Estimated by a model fitted to DFT

crystal; system; functional; remark; transition level above valence band (-1/-3) [eV]
monoclinic ZrO2; Y on the Zr sublattice with Mg on the Zr sublattice as its nearest neighbour; ML-HSE06; shallow levels aren't counted; 1.7